InZn2FeTi2(NO4)6 (R3, no. 146) by ML-r2SCAN+U → bulk modulus 59 GPa
AuCu/O-terminated diamond (110) metal-semiconductor junction by ML-DFT-r2SCAN → areal energy density of the interface 2.53 J m⁻²
InAs/In0.6875Ga0.3125As0.125Sb0.875 heterostructure, (001) orientation, at the in-plane lattice constant of AlP by ML-HSE06+SOC (remark: this method failed a lab check) → conduction band offset ΔE_c (positive if lower in InAs) 0.21 eV
PbTiO3 (Pbcm, no. 57), oxygen diffusing interstitially, ion charge: 1, path: the easiest by ML-HSE06 on a learned potential's paths → diffusion barrier 0.88 eV
SrIrSn4 (Pmma, no. 51), pair of Sn_Ir and Ir_Sn antisite defects, charge: 0 by ML-DFT-r2SCAN → swap energy ΔE_swap for two nearby atoms 2.26 eV
MgGa2SnO6 (Pna2_1, no. 33), hydrogen in an interstitial position (H(i)) by ML-DFT-HSE06 (remark: further charges may be stable) → acceptor ionization energy (0/−) 4.26 eV
ML MoSSe (Se side down) supported on Al (100) by ML-r2SCAN+rVV10 → unrelaxed work of separation W_sep 0.41 J m⁻²
Zn0.375Mg0.625S0.9375Te0.0625/Si0.78125Ge0.21875 heterostructure, (001) orientation, at the in-plane lattice constant of Si0.0625Ge0.9375 by ML-HSE06+SOC (remark: this method failed a lab check) → valence band offset ΔE_v (positive if lower in Si0.78125Ge0.21875) -1.55 eV
RhTa2Se4 (C2/m, no. 12) by ML-DFT-r2SCAN → intraband plasma frequency 2.55 eV
Ta3H30C24N3O2 (P-6m2, no. 187) by ML-r2SCAN+rVV10 → formation energy per atom -0.18 eV per atom
SrLaAgTeS2 (Cmcm) by ML-DFT-r2SCAN → κ_L (avg., isotopically pure, 300 K, r2SCAN-BTE) 1.47 W/m·K
K4SiSe4S8 (C2/c) by ML-DFT-r2SCAN → predicted E_g 1.97 eV
CaLaRu2Si4 (Pm, no. 6) by ML-DFT-r2SCAN → formation energy per atom -0.77 eV per atom
amorphous Sr53As47 oxynitride with 40% N by ML-DFT-r2SCAN (remark: a learned potential made the glass) → predicted energy gap including band tails 2.49 eV
MgSiGeP4RuO17 (P6_3/m, no. 176), (10-10) facet by ML-DFT-r2SCAN → ionisation energy 7.38 eV
LaTiTaO6 (P-31m), La on Ta's site by ML-DD-RSH-CAM (remark: further charges may be stable) → acceptor ionization energy (0/−) 2.09 eV
CoNi3GaGe3 (R3) by ML-DFT-r2SCAN → formation energy per atom -0.16 eV per atom
Mg(0001) on RhSi(110) (FeSi structure) by ML-r2SCAN+rVV10 (remark: this method failed a lab check) → interfacial work of separation 2.08 J m⁻²
Si12H16CoN2O8 (I2_12_12_1, no. 24) by ML-r2SCAN+rVV10 → electron effective mass m* 14.9 mₑ
amorphous SiO2–HfO2 dielectric stack incorporating a layer of U–Pb–O with cation fractions of 75% U and 25% Pb by ML-DFT-r2SCAN (remark: a learned potential made the glass; this method failed a lab check; the HfO2 is largely crystalline) → threshold voltage shift -0.341 V
K3Ti2Sb6Te8 (Cm, no. 8), (11-1) facet by ML-DFT-r2SCAN → DFT-r2SCAN adsorption energy of atomic sulfur -0.70 eV
glassy aluminum yttrium oxynitride (Al0.91Y0.09O1.306N0.129) by ML-DFT-r2SCAN (remark: a learned potential made the glass) → predicted energy gap including band tails 3.56 eV
amorphous N47Ge36Ni14Ga3 oxide by ML-DFT-r2SCAN (remark: a learned potential made the glass) → static dielectric constant 7.08
ZrNi4Sn (F-43m, no. 216), pair of Ni_Sn and Sn_Ni antisite defects, charge: 0 by ML-DFT-r2SCAN → swap energy ΔE_swap for two nearby atoms 0.80 eV